Estimates for ideal, clean interfaces

crystal  theory  remark  result
Si-ended RuSi(111)–Y(0001) interface  estimated r²SCAN+rVV10  this method has passed no lab check, and failed one on pairs that react  separation work 3.55 J/m^2
HfSe2(0001) covered by CoSn(10-10)  estimated r²SCAN+rVV10  this method failed a lab check: work of separation  ideal work of separation (W_sep) 0.86 J/m^2
CeO2(111) covered by Y4C5(010)  estimated r²SCAN+rVV10  this method failed a lab check: work of separation  ideal work of separation (W_sep) 2.59 J/m^2
K2SnCl6(110) covered by YH2(110)  estimated r²SCAN+rVV10  this method failed a lab check: work of separation  ideal work of separation (W_sep) 1.6 J/m^2
MnPt(101) covered by LaSn3(100)  estimated r²SCAN+rVV10  -  ideal work of separation (W_sep) 2.34 J/m^2
Pd7Se2(001) covered by CoGe(001)  estimated r²SCAN+rVV10  -  ideal work of separation (W_sep) 3.52 J/m^2
TiSi2(001) (Fddd) covered by CoPt(101)  estimated r²SCAN+rVV10  -  ideal work of separation (W_sep) 4.53 J/m^2
YIr2(100) covered by Al(100)  estimated r²SCAN+rVV10  -  ideal work of separation (W_sep) 4.06 J/m^2
Fm-3m Pd(100) on Pm-3m SrTl(110)  estimated r²SCAN+rVV10  -  ideal work of separation (W_sep) 3.14 J/m^2
SrTiO3(100) covered by Tm(10-10)  estimated r²SCAN+rVV10  this method failed a lab check: work of separation  ideal work of separation (W_sep) 2.96 J/m^2
AlSb(110) covered by TaB(010)  estimated r²SCAN+rVV10  this method failed a lab check: work of separation  ideal work of separation (W_sep) 3.19 J/m^2
Ba2TiO4(001) covered by Pm(0001)  estimated r²SCAN+rVV10  this method failed a lab check: work of separation  ideal work of separation (W_sep) 1.12 J/m^2
ZnPtF6(01-12) covered by Pt3Si(110)  estimated r²SCAN+rVV10  this method failed a lab check: work of separation  ideal work of separation (W_sep) 0.95 J/m^2
AgLaOS(001) covered by TbHg(110)  estimated r²SCAN+rVV10  this method failed a lab check: work of separation  ideal work of separation (W_sep) 2.06 J/m^2
NbIr(101) covered by NbRu(101)  estimated r²SCAN+rVV10  -  ideal work of separation (W_sep) 4.76 J/m^2
Cu2HgSiTe4(001) covered by ZrIr3(100)  estimated r²SCAN+rVV10  this method failed a lab check: work of separation  ideal work of separation (W_sep) 2.64 J/m^2
CdP2(110) covered by Zr2InN(0001)  estimated r²SCAN+rVV10  this method failed a lab check: work of separation  ideal work of separation (W_sep) 2.66 J/m^2
Tl(10-11) covered by Co2FeGa(111)  estimated r²SCAN+rVV10  -  ideal work of separation (W_sep) 2.3 J/m^2
Mg(0001) covered by TaSe3(001)  estimated r²SCAN+rVV10  -  ideal work of separation (W_sep) 0.97 J/m^2
P-3m1 Co2AlSi2(0001) on P-3m1 Mg3Sb2(0001)  estimated r²SCAN+rVV10  this method failed a lab check: work of separation  ideal work of separation (W_sep) 1.3 J/m^2
Li2CeP2(10-11) covered by Ti3InN(100)  estimated r²SCAN+rVV10  this method failed a lab check: work of separation  ideal work of separation (W_sep) 1.95 J/m^2
fcc Co(111) covered by TiB(001)  estimated r²SCAN+rVV10  -  ideal work of separation (W_sep) 4.58 J/m^2
Fm-3m Pt(110) on P42/mnm IrO2(100)  estimated r²SCAN+rVV10  -  ideal work of separation (W_sep) 2.54 J/m^2
I-42d ZnSnAs2(110) on F-43m ZnSe(110)  estimated r²SCAN+rVV10  -  ideal work of separation (W_sep) 1.23 J/m^2
MoO3(100) covered by MoN(10-11)  estimated r²SCAN+rVV10  this method failed a lab check: work of separation  ideal work of separation (W_sep) 1.72 J/m^2
ZrIr3(100) covered by Zr5Te4(110)  estimated r²SCAN+rVV10  -  ideal work of separation (W_sep) 2.76 J/m^2
InSe(0001) (P63/mmc) covered by SnO2(110)  estimated r²SCAN+rVV10  -  ideal work of separation (W_sep) 0.33 J/m^2
CoSi2(111) covered by LaSn3(110)  estimated r²SCAN+rVV10  -  ideal work of separation (W_sep) 1.98 J/m^2
Pm-3m ZrIr3(111) on Pm-3m LaPb3(110)  estimated r²SCAN+rVV10  -  ideal work of separation (W_sep) 2.75 J/m^2
Fm-3m ThN(100) on C2221 Y3TaO7(010)  estimated r²SCAN+rVV10  this method failed a lab check: work of separation  ideal work of separation (W_sep) 1.36 J/m^2
I41md TaAs(001) on C2/c Cu6Sn5(100)  estimated r²SCAN+rVV10  -  ideal work of separation (W_sep) 3.16 J/m^2
NbFeSb(110) covered by YSe(100)  estimated r²SCAN+rVV10  this method failed a lab check: work of separation  ideal work of separation (W_sep) 1.85 J/m^2